crystal; space group; theory; electron density of states mass [m_e]
MoMnCa₂O₆; #14; ML-r2SCAN+U; 2.6
RbTa5O13; Pbcm; ML-r²SCAN; 4
TiN₂O₂F₆; #164; ML-r2SCAN+rVV10; 14
caesium hydrogen selenate; #1; ML-r²SCAN; 0.6
RhCoMgS₄; #4; ML-r²SCAN; 2.0
Ta₃NaBa₄O₁₂; #229; ML-r²SCAN; 1.7
InTaO₈Te₂; #64; ML-r²SCAN; 1.8
Sr₈P₅Br; #82; ML-r2SCAN+rVV10; 1.1